Compound  Symmetry  Theory  Shear modulus μ [GPa]
trigonal ZrTiTe4  No. 164  ML-r²SCAN  15
trigonal TaNb3Ga2B2  No. 156  ML-r²SCAN  114